# Values estimated by a neural network for real and hypothetical materials

compound, space group, functional, plasma frequency [eV]
orthorhombic BaIn, #51, ML-r²SCAN, 3.09
tetragonal Co2PtSi2, #127, ML-r²SCAN, 3.60
tetragonal CPb2S3Sn4, #123, ML-r²SCAN, 3.03
BaBiP, P213, ML-r²SCAN, 2.07
SmPdCd, P-62m, ML-r²SCAN, 3.57
La6Ru2Au, Immm, ML-r²SCAN, 1.98
monoclinic Al6MgNi5, #10, ML-r²SCAN, 5.49
Sc2V5Co5Ni8, P1, ML-r²SCAN, 1.73